Neural-network predictions for real and hypothetical materials (not calculations).

Formula; Space group; System; Method; Remark; Result
orthorhombic molybdenum gallium arsenide Mo3GaAs2; Pnma; (012) surface plane; ML-RPBE; -; energy of carbon adsorption with the revised Perdew–Burke–Ernzerhof (RPBE) functional 1.95 eV
K2NiO2; I4/mmm; (001) surface; ML-r2SCAN+U; -; valence band maximum below the vacuum level 3.83 eV
cubic scandium manganese oxide Sc2Mn5O13; Fd-3m; -; ML-r2SCAN and r2SCAN+rVV10; -; static dielectric constant ε0 19.4
MgS0.5625Se0.4375/MgS0.9375Se0.0625 on GaAs(110); -; -; ML-HSE06 + SOC; this method failed a lab check; conduction band discontinuity ΔEc (positive if higher in MgS0.9375Se0.0625) 0.04 eV
amorphous SiO2/HfO2 with an oxide layer of 75% Al and 25% Ta; -; -; ML-r2SCAN; "a learned potential made the glass; this method failed a lab check; the HfO2 is largely crystalline"; threshold voltage shift ΔVth 0.147 V
monoclinic ZnAl2S4 (zinc thioaluminate); Pc; -; ML-r2SCAN and HSE06; -; static dielectric constant ε0 7.2
MoP2(021) (Cmc2_1) on a BaAgSb(10-10) (P6_3/mmc) substrate; -; -; ML-r2SCAN+rVV10 with HSE06 band edges; this method failed a lab check; barrier height ΦBn 0.57 eV
tetragonal Rh2TaIn intermetallic; P4/mmm; -; ML-r2SCAN; -; bulk modulus B 205 GPa
PtSb; R-3m; -; ML-rev-vdW-DF2; -; estimated VBM–CBM gap 0.00 eV
cubic ScAuSn intermetallic; F-43m; native gold interstitial (Au_i); ML-DD-RSH-CAM; further charges may be stable; acceptor level (0/-) above Ev 0.03 eV
FrScF4; P6/mmm; -; ML-r2SCAN; -; average electron effective mass 2.8 m0
tetragonal francium strontium tantalum oxide Fr2Sr2Ta3O10; I4/mmm; -; ML-r2SCAN+rVV10; -; heat of formation -3.09 eV/atom
tetragonal zirconium titanium oxide Zr3TiO8; I-42m; interstitial hydrogen atom (H_i); ML-DD-RSH-CAM; further charges may be stable; acceptor level (0/-) above Ev 5.04 eV
orthorhombic Cd2GeP4; Pnma; (100) surface plane; ML-r2SCAN; -; valence band maximum below the vacuum level 5.02 eV
triclinic Mn(VO4)F; P-1; (10-1) surface plane, from the bulk band edges; ML-HSE06; -; valence band maximum below the vacuum level 9.12 eV
rhombohedral manganese ruthenium niobium selenide Mn2RuNbSe6; R-3m; -; ML-r2SCAN+rVV10; -; estimated VBM–CBM gap 0.00 eV
Sb; R-3m; dilute Se solute; ML-r2SCAN+rVV10; -; heat of solution ΔH_sol from the pure element -0.07 eV
Cu7AgPd8Se32; P21212; -; ML-r2SCAN; -; rigidity modulus 23.9 GPa
Cu2O; Pn-3m; interstitial H; ML-r2SCAN with HSE06 band edges; further charges may be stable; donor level (+/0) above Ev 0.75 eV
HfZrO4(101) (P-1) [baddeleyite (-101)] covered by Ti8Se3(001) (C2/m); -; -; ML-r2SCAN+rVV10; this method failed a lab check; work of interfacial separation 2.13 J m-2
CaMn(CO3)2; P-3; -; ML-HSE06; -; estimated VBM–CBM gap 5.63 eV
amorphous Mg1O0.73N0.18 on GaN; -; -; ML-r2SCAN with hybrid band edges; "a learned potential made the glass; this method failed a lab check"; conduction band discontinuity ΔEc (positive if higher in Mg1O0.73N0.18) 0.15 eV
triclinic V9Fe2Sn4P4O39; P-1; -; ML-HSE06; -; estimated VBM–CBM gap 1.50 eV
Pr3Er3Fe2O2; P212121; neutral O vacancy, O-rich; ML-r2SCAN+rVV10; -; energy of formation 6.65 eV
hexagonal magnesium titanium gallium germanide Mg3TiGa3Ge2; P-62m; Ga/Ge site exchange, charge: 0; ML-r2SCAN; -; total energy change on exchanging the positions of two nearby atoms 0.20 eV
monoclinic strontium lanthanum silver sulfide SrLaAgS3; C2/m; -; ML-r2SCAN+rVV10; -; bulk modulus B 61 GPa
Ba4Zn2Al3; C2/m; (110) surface; ML-r2SCAN; -; workfunction 2.22 eV
amorphous calcium-tungsten-boron (72 at.% Ca, 5 at.% W and 23 at.% B); -; -; ML-r2SCAN; a learned potential made the glass; formation energy per atom 0.01 eV/atom
monolayer PtTe2/Co(0001); -; -; ML-r2SCAN+rVV10; -; work per unit area to rigidly separate the interface 1.52 J m-2
Mg27Cd8SiN36; P-4m2; -; ML-HSEsol; -; estimated VBM–CBM gap 1.28 eV
orthorhombic PClF4; Cmcm; -; ML-r2SCAN+rVV10; -; estimated VBM–CBM gap 6.29 eV
monoclinic SrTiTeO5; P2_1/m; -; ML-r2SCAN; -; estimated VBM–CBM gap 3.28 eV